ML estimates for real and hypothetical materials (not first-principles results)

We ran ML-r²SCAN on MoIrTa₂ (112̄) [C2/m] and found that its r2SCAN Ead(H₂O) is -0.92 eV.
We ran ML-r2SCAN+rVV10 with HSE06 band edges on a fcc Th(100)/cubic Ge(100) Schottky contact (remark: this method failed a lab check) and found that its n-type Schottky barrier height is 0.52 eV.
When CaO₂ [I4/mcm] is calculated with ML-HSE06, the estimated bandgap is 4.87 eV.
We ran ML-r²SCAN on amorphous Sb92Al8 oxide (remark: a learned potential made the glass) and found that its estimated band gap including tail states is 2.38 eV.
We ran ML-r²SCAN on Nd2InTe [Cmcm] and found that its ρ(300 K) is 55 μΩ-cm.
We ran ML-r²SCAN on Sr₄TiOsO₈ [Cmmm] and found that its plasma frequency ωp is 1.23 eV.
When AlGaN₂(0001) covered by ZrH is calculated with ML-r2SCAN with HSE06 band edges (remark: this method failed a lab check), the n-type Schottky barrier height is 1.03 eV.
When MnGaSn₂ (111) [I4/mmm] is calculated with ML-r²SCAN, the E_vac − EF is 4.20 eV.
When amorphous Co48Zn41Sn11 oxide is calculated with ML-r²SCAN (remark: a learned potential made the glass), the static k value is 13.8.
We ran ML-HSE06 on Li₂Ca₃MgBi₂Te₈ [P2/m] and found that its estimated bandgap is 1.79 eV.
We ran ML-r2SCAN+rVV10 on Si₆₆N₂₉C₅ glass (density 2.203 g/cm³) (remark: a learned potential made the glass) and found that its formation energy E_f is -0.27 eV atom⁻¹.
We ran ML-r2SCAN+rVV10 on the Cu₃Au(111)/ZrC(001) interface (remark: this method failed a lab check) and found that its interfacial work of separation is 2.30 J m-2.